Source of all values: a machine-learned model estimating the named method's output, not calculations or measurements. Some random noise has been added.

For the H_i defect bound to a vacant site bordered by one N in substitutional positions in Ge, we find the surrogate hybrid DFT (HSE06) trapping energy (energy released when the neutral cluster binds one more neutral interstitial) to be about 2.21 eV.
Here the energy of segregation (dopant at the optimal interface site minus dopant in the semiconductor) for the Al interstitial at the interface of Si(111) with an overlayer of Au (remark: an idealized interface) is given by surrogate DFT (r2SCAN) as -3.28 eV.
Here the relaxed work of adhesion for the Ni(111)/scheelite-structured SrMoO4(001) interface after the addition of H at an areal density of 9.5 nm^-2 (remark: this method failed a lab check: a work of adhesion's change between two substrates) is given by surrogate r²SCAN+rVV10 as about 0.40 J/m².
Surrogate r²SCAN+rVV10 | a film of CuAu(101) on Hf-terminated aluminium diboride-structured HfB2(0001) with Cr at a coverage of 1/3 ML at the interface (remark: this method has passed no lab check, and failed one on pairs that react) | work of separation | about 3.36 J/m²
Going by surrogate hybrid DFT (HSE06), the binding energy of the complex (positive if bound) for neutral defects for a chlorine–ruthenium defect pair (Cl_S–Ruᵢ) in 2H-MoS₂ should be 0.3 eV.
With the surrogate DFT (r2SCAN) functional, the segregation energy (minimum dopant energy over interface sites minus its energy within the semiconductor) for one Sn atom in place of a host Ge atom at the Ge(001) face beneath a layer of Ir2Si (remark: an idealized interface) works out to about -0.4 eV.
For an interstitial Cu atom at the plane of contact between amorphous TiZrO4 and Ge(001) (remark: an idealized interface; a learned potential made the glass), the segregation energy (minimum dopant energy over interface sites minus its energy within the semiconductor) expected from surrogate DFT (r2SCAN) is -0.9 eV.
For Mo(110)/ZrO2(210) (polar orthorhombic hafnia type) with 1/2 ML of Cl between film and substrate (remark: this method failed a lab check: a work of adhesion's change between two substrates), surrogate r²SCAN+rVV10 gives the relaxed work of separation (cost per unit area of detaching the film, with the impurity on the more favourable face) as 0.3 J/m².
This section concerns the TiAl(101)/fluorite-structured CaF2(111) junction incorporating 5.9e14 atoms/cm² of Mn (remark: this method failed a lab check: a work of adhesion's change between two substrates), whose impurity-modified work of separation in surrogate r²SCAN+rVV10 is about 0.7 J/m².
When Mo(110) in contact with rock salt-structured ZrC(110) across an interface containing O impurities at 9.6e14 cm⁻² (remark: not checked against measurements) is treated with surrogate DFT (r2SCAN), the relaxed film-substrate work of separation is 2.73 J/m².
[surrogate DFT (r2SCAN)] The segregation energy (minimum dopant energy over interface sites minus its energy within the semiconductor) for Ni2B on Si(001) with interstitial B at the interface (remark: an idealized interface) is about -3.2 eV.
As for a W$_{i}$-Se$_{O}$ pair in bixbyite In$_{2}$O$_{3}$, the binding energy E$_{b}$ (neutral defects, positive if bound) with surrogate hybrid DFT (HSE06) comes out at -0.3 eV.
If you need the relaxed separation energy per unit area for SrO-terminated cubic perovskite-structured SrTiO3(001) covered first with 6.6 atoms of S per square nanometre and then with Nb(110) (remark: not checked against measurements), surrogate DFT (r2SCAN) gives about 0.55 J/m².
If surrogate r²SCAN+rVV10 is used for Co2Si-structured Ni2Si(100) covered first with B at 10.1 atoms per nm² and then with K(110) (remark: this method has passed no lab check, and failed one on pairs that react), the resulting relaxed work of separation is 1.37 J/m².
In surrogate DFT (r2SCAN), the relaxed separation work (lower of the values for leaving the impurity on the film or on the substrate) associated with Co(0001) on spinel-structured MgGa2O4(001) with 4.3 H atoms per square nanometre trapped beneath the film (remark: not checked against measurements) is about 0.7 J/m².
If you need the interfacial dopant segregation energy for one W atom in an interstitial position at the buried interface of TiSi2-covered Ge(110) (remark: an idealized interface), surrogate DFT (r2SCAN) gives about -3.5 eV.
If you need the segregation energy (dopant energy at the best interface site minus that inside the semiconductor) for the Re/Si(111) heterointerface hosting Be substituting for Si (remark: an idealized interface), surrogate DFT (r2SCAN) gives -1.8 eV.
